PaCsH₂Cl₈ (P-1, no. 2)
functional: ML-r2SCAN+rVV10
hole mass: 6.0 m_e